Compound & Symmetry & Method & Remark & ω$_{max}$(Γ) [cm-1] \\
\hline
KTaMoSe$_{4}$ & Pmm2 & ML-r²SCAN+rVV10 & without LO-TO splitting & 310 \\
Ti$_{4}$Nb$_{2}$O$_{13}$ & P1 & ML-r²SCANh & without LO-TO splitting & 919 \\
Bi$_{2}$NiTiO$_{6}$ & R3 & ML-r²SCAN+U & without LO-TO splitting & 694 \\
BBiCF$_{2}$ & R-3 & ML-r²SCAN & without LO-TO splitting & 1521 \\